Surrogate-model predictions

crystal & symmetry & case & theory & result \\
\hline
o-HfO$_{2}$ & Pca2$_{1}$ & pair made of a Sc atom occupying a Hf lattice site and a Se atom occupying an O lattice site & surrogate HSE06 & binding energy (positive if they attract) (between neutral defects) 1.39 eV \\
3C-SiC & - & diffusion of interstitial Fe, q = +3 & ML-predicted r2SCAN & migration barrier 2.98 eV \\